These calculated values have been blurred a little, so none is exact

According to approximate r2SCAN, migration of interstitial Be in WSe2 [P63/mmc] (bulk 2H, charge +2) has a diffusion barrier (within the (0 0 1) plane) of 0.93 eV. According to approximate r2SCAN, As_i in the +3 charge state in InGaZnO4 [P2/m] (ordered crystalline) has a migration barrier (along [0 1 0]) of 1.46 eV. At the approximate r2SCAN level, substitutional Co on the Zr sublattice diffusing with a Zr vacancy in ZrN (rock-salt) (remark: The lowest form has the vacancy as far from the guest as the definition allows, so they may repel, and be kept together only by the definition) shows a long-range migration barrier (in all three dimensions) of 3.02 eV. At the approximate r2SCAN level, Co migration by the interstitial mechanism in Y2O3 [Ia-3] (bixbyite, charge +1, unpaired electrons: 2) shows a migration barrier (in all three dimensions) of 1.33 eV. At the approximate HSE06 level, Cu interstitial [+1] in Sc2O3 [Ia-3] (bixbyite) shows a migration barrier (in all three dimensions) of 0.21 eV. According to approximate r2SCAN, the +1 state of interstitial Co in LiTaO3 [R3c] (rhombohedral, unpaired electrons: 2) has a migration barrier (within the (0 0 1) plane) of 1.11 eV. According to approximate r2SCAN, Ru_Co bound to a nearest-neighbour Co vacancy in Co (hcp) has an energy barrier for diffusion (excluding formation) (in all three dimensions) of 1.16 eV. At the approximate HSE06 level, La migration by the interstitial mechanism in YOF [R-3m] (rhombohedral, charge +3) (remark: In r2SCAN the search met a form with two or more host atoms on other elements' sites, 3.7 eV under the path's top) shows a rate-limiting migration barrier (within the (0 0 1) plane) of 4.18 eV. According to approximate r2SCAN, vacancy-mediated Si_Ga (V_Ga partner), q = -2 in GaN [P63mc] (wurtzite) has a long-range migration barrier (within the (0 0 1) plane) of 4.06 eV. At the approximate r2SCAN level, Li_Mg bound to a nearest-neighbour Mg vacancy in charge state -3 in rock-salt MgO (remark: The guest and the vacancy have formal charges of one sign, so they may repel, and be kept together only by the definition) shows a migration enthalpy (in all three dimensions) of 1.26 eV. According to approximate HSE06, the Si interstitial [+2] in bulk 2H-MoS2 has a migration barrier (within the (0 0 1) plane) of 1.36 eV. At the approximate HSE06 level, Pd(i) with charge +2 in GeO2 [P42/mnm] (rutile) shows a migration enthalpy (along [0 0 1]) of 0.98 eV.